Approximate values from a learned model.

When TiInMn2Te5 [P3, No. 143] is calculated with ML-r2SCAN+rVV10, the magnetization is 0.010 T.